Output of a DFT surrogate for known or invented materials (not calculations)

trigonal Ni$_{2}$SiO$_{6}$ (P$\bar{3}$1m), 300 K
functional: ML-r²SCAN
median lifetime of heat-carrying phonons: 13.3 ps

orthorhombic Sc$_{3}$Ni$_{3}$Zn$_{8}$ (Immm)
functional: ML-r²SCAN
max. plasma freq.: 4.61 eV

KLiPbO3 (C2/m)
functional: ML-HSE
estimated min. direct gap: 2.96 eV

orthorhombic Rb$_{3}$PS$_{4}$ (Pnma)
functional: ML-r²SCAN
band gap E$_{g}$ neglecting spin-orbit coupling (r2SCAN): 3.35 eV

orthorhombic Ta$_{6}$W$_{5}$Cr (Immm)
functional: ML-r²SCAN
ε″(633 nm): 19.4

tetragonal ScAgGa$_{5}$ (P4/mmm)
functional: ML-r²SCAN
lateral contraction ratio ν: 0.360

YSe4 (Imma)
functional: ML-r²SCAN
interband ε$_{2}$ at 0.75 eV: 10.6

orthorhombic TaMnIrPt (Pmmm)
functional: ML-r²SCAN
stiffness matrix element C$_{66}$: 162.2 GPa